Estimates for ideal, clean interfaces

Pb(110) grown on Sn(101)
functional: ML-r2SCAN+rVV10
interface separation energy: 0.97 J/m2

ErMg(110) grown on Pb(111)
functional: ML-r2SCAN+rVV10
interface separation energy: 1.73 J/m2